Estimates for ideal, clean interfaces

Pnma Cr3C(011) on Fm-3m ThN(100)
functional: ML-r2SCAN+rVV10
work of separation W_sep: 3.14 J/m2

Pbca ZnAs(010) on P-4m2 CdZnTe2(100) [zincblende (110)]
functional: ML-r2SCAN+rVV10
work of separation W_sep: 0.53 J/m2

Fm-3m Ca(111) on Pmmn TaNi3(100)
functional: ML-r2SCAN+rVV10
work of separation W_sep: 2.64 J/m2

Nb3Au (100) covered by PtGe (001)
functional: ML-r2SCAN+rVV10
work of separation W_sep: 3.64 J/m2

La2O2Te (101) covered by KSmS2 (0001)
functional: ML-r2SCAN+rVV10
work of separation W_sep: 0.95 J/m2

TiGe2 (111) covered by Mo2GaC (0001)
functional: ML-r2SCAN+rVV10
work of separation W_sep: 3.85 J/m2

PdTe (10-10) covered by HfTe2 (0001)
functional: ML-r2SCAN+rVV10
work of separation W_sep: 0.28 J/m2

YOF (0001) covered by In (101)
functional: ML-r2SCAN+rVV10
remark: this method failed a lab check: work of separation
work of separation W_sep: 0.31 J/m2

Pm-3m LuPd(110) on P-31m Ta2N(10-10)
functional: ML-r2SCAN+rVV10
work of separation W_sep: 3 J/m2

P6/mmm FeSn(10-10) on P63/mmc TaS2(0001)
functional: ML-r2SCAN+rVV10
work of separation W_sep: 1.15 J/m2

MgTe2 (100) covered by K2PtS2 (001)
functional: ML-r2SCAN+rVV10
work of separation W_sep: 0.34 J/m2

Ta2B (001) covered by HfN (100)
functional: ML-r2SCAN+rVV10
work of separation W_sep: 2.93 J/m2

Ir (111) deposited on α-cristobalite-structured SiO2 (111)
functional: ML-r2SCAN+rVV10
remark: this method failed a lab check: a work of adhesion's change between two substrates
work of separation W_sep: 0.77 J/m2

LaCuO2 (01-12) covered by BaZnOS (010)
functional: ML-r2SCAN+rVV10
work of separation W_sep: 0.99 J/m2

Mg2SiO4 (101) covered by BaHfN2 (001)
functional: ML-r2SCAN+rVV10
work of separation W_sep: 1.71 J/m2

Tm2O2S (0001) covered by Ti3Al (0001)
functional: ML-r2SCAN+rVV10
remark: this method failed a lab check: work of separation
work of separation W_sep: 2.41 J/m2